{"formula": "hexagonal Ti₂GaC(0001)/rhombohedral Al₂O₃(011̄2) interface", "xc": "ML-r2SCAN+rVV10 with HSE06 band edges", "remark": "this method failed a lab check", "electron barrier [eV]": 3.11}
{"formula": "cubic LaZn(110)/SnSe(100) [Pnma] interface", "xc": "ML-r2SCAN+rVV10 with HSE06 band edges", "remark": "this method failed a lab check", "electron barrier [eV]": 0.05}
{"formula": "cubic TiC(100)/trigonal Pd₃P₂S₈(0001) interface", "xc": "ML-r2SCAN+rVV10 with HSE06 band edges", "remark": "this method failed a lab check", "electron barrier [eV]": 0.38}
{"formula": "fcc Pt(110)/monoclinic MgTa₂O₆(001) interface", "xc": "ML-r2SCAN+rVV10 with HSE06 band edges", "remark": "this method failed a lab check", "electron barrier [eV]": 2.25}